formula & space group & theory & bare plasma frequency ω$_{pl}$ [eV] \\
\hline
Ca$_2$Rh$_4$GaGe$_3$ & P$\bar{4}$m2 & ML-r²SCAN & 4.04 \\
Ag$_3$Se$_2$ & C2/c & ML-r²SCAN & 2.46 \\
Y6CuAg2 & R32 & ML-r2SCAN+rVV10 & 1.76 \\
V$_9$InSn$_2$ & Cmcm & ML-r²SCAN & 1.49 \\